crystal & space group & theory & bulk over shear modulus \\
\hline
Ge1 Ru4 Sb3 & Pm & ML-DFT-r2SCAN & 2.17 \\
Ti-Ta-Ir-Rh compound TiTaIrRh & P4mm & ML-DFT-r2SCAN & 2.85 \\
ScPdPtRh & P3m1 & ML-DFT-r2SCAN & 2.54 \\
FeGaMoO6 & P42nm & ML-r²SCAN+U & 2.19 \\
La-Zn-Ir compound La$_4$Zn$_3$Ir$_2$ & P2/m & ML-DFT-r2SCAN & 2.47 \\
Hf-Cd compound HfCd$_2$ & Fd$\bar{3}$m & ML-DFT-r2SCAN & 1.91 \\
Sc-In-Sn compound ScIn$_2$Sn & P4/mmm & ML-DFT-r2SCAN & 3.65 \\
Li2PdI4 & P4/ncc, No. 130 & ML-DFT-r2SCAN & 1.95 \\